Machine-learning estimates, not calculations

formula  symmetry  system  method  remark  result
α-Al2O3  -  nearest-neighbor pair of a Mn_Al substitution and a C_Al substitution  ML-estimated HSE06  shallow levels aren't counted  transition level above valence band (+3/+2) 0.69 eV
monoclinic ZrO2  -  complex of W occupying one Zr site and N occupying one O site at nearest-neighbour separation  ML-predicted HSE06  shallow levels aren't counted  transition level above valence band (+7/+6) 0.54 eV
diamond-cubic Ge  -  Mn at an interstitial site in the first coordination shell of the Ge monovacancy  surrogate HSE06  shallow levels aren't counted  ε(-1/-2) above the valence band maximum 0.66 eV
zircon (ZrSiO4)  -  interstitial O paired with interstitial vanadium  ML-predicted hybrid DFT (HSE06)  shallow levels aren't counted  transition level above valence band (+2/+1) 1.78 eV
Hf0.5Zr0.5O2 in hafnia's polar orthorhombic form, with Hf and Zr in alternate (001) planes  -  iron in place of one zirconium atom next to a tungsten atom occupying a hafnium site  ML-estimated HSE06  shallow levels aren't counted  thermodynamic charge transition level (+3/+2) from the valence band 0.5 eV
m-HfO2  -  substitutional Ag on the Hf sublattice paired with Zr replacing a Hf atom  ML-predicted HSE06  shallow levels aren't counted  transition level above valence band (0/-1) 0.89 eV
AlN  P63mc  Li_Al bound to a nearest-neighbour Al vacancy in charge state -5, wurtzite  ML-estimated r2SCAN  -  diffusion barrier 2.15 eV
zinc-blende BAs  -  one O atom in an interstitial position adjacent to the Si-on-As substitution  ML-estimated HSE06  -  binding energy (positive if they attract) (Si_As(-1) + O_i(0) → Si_As–O_i(-1)) 0.33 eV
zinc-blende InP  -  B on In's site next to Ca on In's site  ML-HSE06  -  pair binding energy at total charge -1 0.18 eV
zinc-blende GaAs  -  single Na interstitial next to one Te atom in place of a host As atom  ML-predicted HSE06  -  stabilization energy of the pair in Te_As(+1) + Na_i(+1) → Te_As–Na_i(+2) -0.34 eV
4H-SiC  -  complex of Ti in place of one C atom and a Ni_i interstitial  ML-predicted HSE06  shallow levels aren't counted  transition level above valence band (+2/+1) 0.73 eV
zinc-blende CdTe  -  B substituting Cd and migrating via a Cd vacancy [-1]  ML-r2SCAN  -  diffusion barrier 2.06 eV